Estimates, from a fitted model

Each compound, then its ML-estimated thermal conductivity k [W/mK]
Ni2La2Se2O3: 2.7
La3MgBi5: 6.5
YSbAs2O: 5.4
Hg2RbBr5 (I4/mcm, tetragonal): 0.32
KInSn0.92Ge0.08Se4: 0.80
Ag8SiSe6: 0.25
BiSmNaKS4: 0.9
Zr6Sb2Pd (P-62m, hexagonal): 12
AgAsLi2: 2.3
Li3As2P: 2.0
Zn3Si2Te6: 2.1
Al2MgSe4: 2.5
Fe2SiO5: 7.5
Ta0.08V0.92O2: 2.7
Ga2La2BaO7: 2.2
BaKF3 (Pm-3m, cubic): 2.3
Gd2.87Pb0.13Fe5O12 (Ia-3d, cubic): 4.4
YDyNa2F8: 3.4
LiY0.58Lu0.42F4: 4.2
SnS0.2Se0.8: 1.1
H3C6S1.92NCl0.08: 3.4
GaRb6As3: 0.66
Sm0.7Y0.3S: 22
NiTe3AgSb: 4.6
GdSb3O9: 5.5
Ti0.46In0.54CoSb: 4.0
NaY0.6Gd0.4F4: 3.4
WF4 (P2_12_12_1, orthorhombic): 3.4
K5SiAs3: 1.0
GeNiO3: 10
Ni0.999Tm0.001MoO4 (C2/m, monoclinic): 3.2
InCl3: 1.7